{"compound": "triclinic C14H22Zn2N6O12", "space_group": "P-1", "method": "ML-r2SCAN+rVV10", "hole effective mass m_p* [m_0]": 9.9}